{"formula": "Ga2Sm2Te", "sg": "R-3m", "xc": "ML-DFT (r2SCAN)", "resistivity times mean free path along worst axis [×10⁻¹⁶ Ω m²]": 57}